# Approximate values from a learned model for known or invented materials (not first-principles results)

formula	space group	theory	remark	result
a-Ga2O3-SnO2-GeO2 (molar ratio 37.9:49.7:12.4)	-	ML-r²SCAN+rVV10	a learned potential made the glass	mass per unit volume 5.8 g/cc
Pm-3m Rb3AuO(110) on I-42d CdSnAs2(110), fit 2	-	ML-r²SCAN+rVV10 with HSE06 band edges	-	hole barrier from Rb3AuO into CdSnAs2 0.0 eV
PdBi2 on AlN (10-10)	-	ML-r²SCAN with HSE06 band edges	this method failed a lab check	n-type Schottky barrier 3.0 eV
Na4SrBi2	R-3m, #166	ML-G0W0 with spin-orbit coupling	-	estimated band gap 0.7 eV
Ba2Sr2IrO6	R-3c	ML-PBEsol+U	-	high-frequency dielectric constant ε∞ 5.9
h-YInO3 (10-10)/tetragonal CuGaSe2 (101) interface	-	ML-r²SCAN+rVV10 with HSE06 band edges	-	hole barrier from YInO3 into CuGaSe2 -2.2 eV
AuCu electrode on HfO2	-	ML-r2SCAN	a learned potential made the glass	unrelaxed W_sep 0.9 J m⁻²
BaCaGa4C4	P4/mbm, #127	ML-HSE06	-	estimated band gap 0.1 eV
Ti4Fe4Si7(100) slab	I4/mmm, #139	ML-r2SCAN	-	H adsorption energy (r2SCAN) -1.1 eV
VRh on ZnSe(110)	-	ML-r²SCAN with HSE06 band edges	this method failed a lab check	n-type Schottky barrier 0.8 eV
Zr0.7Ca0.3O1.7 on top of 4H-SiC	-	ML-r²SCAN with hybrid band edges	a learned potential made the glass; this method failed a lab check	electron tunneling barrier 0.3 eV
BeAu on AlN(10-10)	-	ML-r²SCAN with HSE06 band edges	this method failed a lab check	n-type Schottky barrier 2.8 eV
junction between In0.25Ga0.75As and In0.1875Al0.625Ga0.1875P, (110) orientation, at the in-plane lattice constant of InAs0.3125P0.6875	-	ML-HSE06 with spin–orbit coupling	this method failed a lab check	hole barrier from In0.25Ga0.75As into In0.1875Al0.625Ga0.1875P 0.5 eV
a-Hf0.66Y0.34O1.7N0.09	-	ML-r²SCAN+rVV10	a learned potential made the glass	mass per unit volume 8.1 g/cc
Ba3CaTe2O9(20-21) slab	P-3m1, #164	ML-r2SCAN	-	E_surf 0.6 J m⁻²
NbAg4WSe5	Pm	ML-r²SCAN+rVV10	-	estimated band gap 0.0 eV